Surrogate-model predictions

ML-HSE06 gives a missing arsenic atom beside substitutional tungsten on the gallium sublattice in zinc-blende GaAs (remark: shallow levels aren't counted) a transition level above valence band (0/-1) of 1.06 eV.